Surrogate-model predictions

crystal	method	remark	interfacial work of separation [J/m²]
cubic ErNiSb(110)/tetragonal NiF2(100) junction	ML-predicted r2SCAN+rVV10	-	1.19
trigonal Sc2C(0001)/L12 ThRh3(111) junction	ML-predicted r2SCAN+rVV10	-	3.38
L12 TmIn3(110)/face-centered cubic Ag(110) junction	ML-predicted r2SCAN+rVV10	-	1.88
body-centered cubic Nb(110)/hexagonal Hf5Al3N(0001) junction	ML-predicted r2SCAN+rVV10	-	4.04
tetragonal Pt2Si(112)/β-Mn-type Mo3Al2C(110) junction	ML-predicted r2SCAN+rVV10	-	3.81
orthorhombic GeS(100)/monoclinic Ga2O3(100) junction	ML-predicted r2SCAN+rVV10	-	0.45
Fm-3m Pd(110) on Fm-3m YN(100)	ML-predicted r2SCAN+rVV10	this method failed a lab check: work of separation	2.24
orthorhombic Cu2GeTe3(010)/monoclinic NbSb2(001) junction	ML-predicted r2SCAN+rVV10	-	1.54
D03 LaMg3(111)/cubic ScSe(100) junction	ML-predicted r2SCAN+rVV10	-	0.98
trigonal Ge2As2Te5(0001)/B1 LiF(100) junction	ML-predicted r2SCAN+rVV10	-	0.23
pyrochlore Gd2Ti2O7(110)/cubic CuBr(110) junction	ML-predicted r2SCAN+rVV10	-	0.46
tetragonal Mo2B(101)/hexagonal MoSe2(0001) junction	ML-predicted r2SCAN+rVV10	this method failed a lab check: work of separation	1.36
orthorhombic ZrGe2(021)/orthorhombic perovskite GdGaO3(100) junction	ML-predicted r2SCAN+rVV10	this method failed a lab check: work of separation	0.84
cubic TaN(100)/hexagonal Tb(10-11) junction	ML-predicted r2SCAN+rVV10	-	2.76
I4/mcm CuAl2(101) on P63/mmc AuSn(0001)	ML-predicted r2SCAN+rVV10	-	2.49
tetragonal ZrSiSe(001)/cubic Laves phase HfMo2(100) junction	ML-predicted r2SCAN+rVV10	-	2.5